| Crystal | Space group | System | Theory | Remark | Result |
|---|---|---|---|---|---|
| BaC4O9 | P321 | Ba vacancy, in the growth that favours it most | ML-r²SCAN with HSE06 band edges | further charges may be stable | defect formation energy at mid-gap 0.51 eV |
| Yb₂CdBi₅Au₂Se₄S₈ | P1̄, no. 2 | O interstitial | an ML model of the study of a defect (r²SCAN, against HSE06's band edges) | further charges may be stable | E_f(defect) at EF = (EV + EC)/2 for the most favorable chemical potentials 1.23 eV |
| Sr2CaAl2P4 | Immm | Sr on Ca's site, in the growth that favours it most | ML-r²SCAN+rVV10 with HSE06 band edges | further charges may be stable | defect formation energy at mid-gap 0.15 eV |
| copper cadmium indium sulfide CuCd₃InS₅ | P1, no. 1 | vacancy on the S sublattice, in the growth that favours it most | ML-r²SCAN with HSE06 band edges | further charges may be stable | defect formation energy at mid-gap 1.45 eV |
| MgHgTe2 | I-42d | Co on Hg's site, in the growth that favours it most | ML-r²SCAN+rVV10 with HSE06 band edges | further charges may be stable | defect formation energy at mid-gap 0.45 eV |
| Mg3ZnO4 | Pm-3m | interstitial Na | an ML model of the study of a defect (r²SCAN, against HSE06's band edges) | further charges may be stable | E_f(defect) at EF = (EV + EC)/2 for the most favorable chemical potentials 5.55 eV |
| scandium(III) sulfide | Fddd, no. 70 | substitutional Co on the Sc site, in the growth that favours it most | ML-r²SCAN with HSE06 band edges | further charges may be stable | defect formation energy at mid-gap 1.14 eV |
| calcium magnesium molybdenum oxide Ca₂MgMoO₆ | P1̄, no. 2 | Mg interstitial, in the growth that favours it most | ML-r²SCAN with HSE06 band edges | further charges may be stable | defect formation energy at mid-gap -0.11 eV |
| lead sulfide | Fm3̄m, no. 225 | Sn interstitial | an ML model of the study of a defect (r²SCAN+rVV10, against HSE06's band edges) | further charges may be stable | E_f(defect) at EF = (EV + EC)/2 for the most favorable chemical potentials 2.01 eV |
| calcium zinc oxide Ca₅ZnO₆ | C2/m, no. 12 | substitutional Cr on the Zn site, in the growth that favours it most | ML-r²SCAN with HSE06 band edges | further charges may be stable | defect formation energy at mid-gap -0.19 eV |
| Cu₂CdGeTe₄ | I4̄2m, no. 121 | substitutional P on the Ge site, in the growth that favours it most | ML-r²SCAN+rVV10 with HSE06 band edges | further charges may be stable | defect formation energy at mid-gap 1.36 eV |
| mercury bismuth sulfide HgBiS₂ | Pmc2₁, no. 26 | substitutional Be on the Bi site | an ML model of the study of a defect (r²SCAN+rVV10, against HSE06's band edges, with one trapped carrier's self-interaction removed) | further charges may be stable | E_f(defect) at EF = (EV + EC)/2 for the most favorable chemical potentials 1.05 eV |
| takedaite (calcium orthoborate) | - | H interstitial | an ML model of the study of a defect (r²SCAN, against HSE06's band edges) | further charges may be stable | E_f(defect) at EF = (EV + EC)/2 for the most favorable chemical potentials 1.92 eV |
| nickel silicide NiSi₆₄ | R3̄m, no. 166 | H interstitial | an ML model of the study of a defect (r²SCAN, against HSE06's band edges) | further charges may be stable | E_f(defect) at EF = (EV + EC)/2 for the most favorable chemical potentials 1.71 eV |
| PdGeS₃ | C2/m, no. 12 | substitutional Cl on the S site, in the growth that favours it most | ML-r²SCAN+rVV10 with HSE06 band edges | further charges may be stable | defect formation energy at mid-gap 0.96 eV |
| cadmium diphosphide | P4₃2₁2, no. 96 | Cu interstitial | an ML model of the study of a defect (r²SCAN, against HSE06's band edges) | further charges may be stable | E_f(defect) at EF = (EV + EC)/2 for the most favorable chemical potentials 1.32 eV |
| NbAsO₄ | Pnma, no. 62 | H interstitial | an ML model of the study of a defect (r²SCAN, against HSE06's band edges) | further charges may be stable | E_f(defect) at EF = (EV + EC)/2 for the most favorable chemical potentials 0.07 eV |
| TmI3 | Cmcm | S on I's site | an ML model of the study of a defect (r²SCAN+rVV10, against HSE06's band edges) | further charges may be stable | E_f(defect) at EF = (EV + EC)/2 for the most favorable chemical potentials 0.61 eV |
| NaPaO3 | R3c | interstitial Li | an ML model of the study of a defect (r²SCAN, against HSE06's band edges) | further charges may be stable | E_f(defect) at EF = (EV + EC)/2 for the most favorable chemical potentials -0.60 eV |
| SbAsTe₃ | R3m, no. 160 | substitutional B on the As site, in the growth that favours it most | ML-r²SCAN+rVV10 with HSE06 band edges | further charges may be stable | defect formation energy at mid-gap 1.51 eV |
| BaTe₂F₁₀ | C2/c, no. 15 | Ne interstitial, in the growth that favours it most | ML-r²SCAN+rVV10 with HSE06 band edges | further charges may be stable | defect formation energy at mid-gap 1.20 eV |
| CaMg₃SiN₄ | I4₁/a, no. 88 | substitutional Li on the Ca site, in the growth that favours it most | ML-r²SCAN with HSE06 band edges | further charges may be stable | defect formation energy at mid-gap 0.79 eV |
| calcium metasilicate | P1̄, no. 2 | vacancy on the Si sublattice, in the growth that favours it most | ML-r²SCAN with HSE06 band edges | further charges may be stable | defect formation energy at mid-gap 4.23 eV |
| Na₃UGe₂Te₆ | C2/m, no. 12 | vacancy on the U sublattice, in the growth that favours it most | ML-r²SCAN+rVV10 with HSE06 band edges | further charges may be stable | defect formation energy at mid-gap 1.46 eV |
| Lu3ScS6 | R3 | Mn on Lu's site | an ML model of the study of a defect (r²SCAN, against HSE06's band edges) | further charges may be stable | E_f(defect) at EF = (EV + EC)/2 for the most favorable chemical potentials 0.27 eV |
| strontium orthostannate | I4/mmm, no. 139 | substitutional La on the Sr site, in the growth that favours it most | ML-r²SCAN with HSE06 band edges | further charges may be stable | defect formation energy at mid-gap -0.73 eV |
| Sr₃Se₂O₉ | P6₃/mmc, no. 194 | substitutional Na on the Sr site | an ML model of the study of a defect (r²SCAN, against HSE06's band edges, with one trapped carrier's self-interaction removed) | further charges may be stable | E_f(defect) at EF = (EV + EC)/2 for the most favorable chemical potentials 0.99 eV |
| palladium thiophosphate | P3̄m1, no. 164 | substitutional F on the S site, in the growth that favours it most | ML-r²SCAN+rVV10 with HSE06 band edges | further charges may be stable | defect formation energy at mid-gap 0.91 eV |
| Mg₅SeS₄ | I4/mmm, no. 139 | substitutional Cr on the Mg site, in the growth that favours it most | ML-r²SCAN with HSE06 band edges | further charges may be stable | defect formation energy at mid-gap 0.39 eV |
| germanium dioxide | P3₂21, no. 154 | substitutional Sb on the Ge site, in the growth that favours it most | ML-r²SCAN with HSE06 band edges | further charges may be stable | defect formation energy at mid-gap 0.72 eV |
| Cs2MoO4 | Pnma | interstitial H | an ML model of the study of a defect (r²SCAN, against HSE06's band edges) | further charges may be stable | E_f(defect) at EF = (EV + EC)/2 for the most favorable chemical potentials 0.76 eV |
| Ba3Th3Ge3N10 | I-42d | C on N's site, in the growth that favours it most | ML-r²SCAN with HSE06 band edges | further charges may be stable | defect formation energy at mid-gap 2.33 eV |